Neural-network predictions:

ML-r2SCAN+rVV10 run on BaAg2GeS4 (I-42m, tetragonal) finished: predicted Eg^dir = 1.43 eV
ML-r2SCAN run on AgRhGeSe4 (Imma, orthorhombic) finished: predicted Eg^dir = 0.50 eV
ML-HSE06 run on Sr5V3O13 (P-3, trigonal) finished: predicted Eg^dir = 4.33 eV
ML-HSE06 run on RbPuO3 (Pm-3m, cubic) finished: predicted Eg^dir = 2.76 eV
ML-r2SCAN+U run on MgCeW2O8 (I-4, tetragonal) finished: predicted Eg^dir = 1.08 eV
ML-HSE06+D3 run on RbSe2 (Immm) finished: predicted Eg^dir = 1.51 eV
ML-r2SCAN run on LiZn4Ag7Ge4Se8S8 (Fmm2) finished: predicted Eg^dir = 0.88 eV
ML-r2SCAN+U run on LiAlGeO4 (Imma) finished: predicted Eg^dir = 4.85 eV
ML-HSE06 run on Cs8TaTe4I4Br6 (I4/mmm, tetragonal) finished: predicted Eg^dir = 1.42 eV
ML-r2SCAN+rVV10 run on KCeH2Cl8 (P-1, triclinic) finished: predicted Eg^dir = 1.53 eV
ML-HSE06 run on K2Y2LaS6 (C2/m, monoclinic) finished: predicted Eg^dir = 1.28 eV
ML-HSE06 run on Nd2ZnPtO6 (P21/c) (remark: 4f levels left out) finished: predicted Eg^dir = 3.51 eV
ML-r2SCAN+rVV10 run on Cs2Sr6Sn4Se8S3 (P1) finished: predicted Eg^dir = 1.44 eV
ML-r2SCAN run on Li3CdSbO5 (P-1, triclinic) finished: predicted Eg^dir = 3.01 eV
ML-HSE06 run on Sr7PbS8 (Fm-3m, cubic) finished: predicted Eg^dir = 3.45 eV
ML-r2SCAN run on Sr3Be5ZnAs6 (P31m, trigonal) finished: predicted Eg^dir = 1.28 eV